Rough figures, taken from calculations and perturbed at random.

According to approximate DFT-HSE06, the metastable transition level below conduction band (0/-1) for Ge on Al's site next to Mg on Al's site in α-Al2O3 (R-3c) equals 1.07 eV.
We report the approximate DFT-HSE06 metastable transition level below conduction band (0/-1) for a vacancy of O next to interstitial H in theta-Al2O3 (C2/m) as 1.14 eV.
Approximate DFT-HSE06 puts the metastable transition level below conduction band (+1/0) for an interstitial H atom in sinoite (disilicon dinitride oxide) at about 2.22 eV.
For Mg on Hf's site next to S on O's site in monoclinic HfO2 (P21/c), the metastable transition level below conduction band (+1/0) at the approximate DFT-HSE06 level of theory is about 3.9 eV.
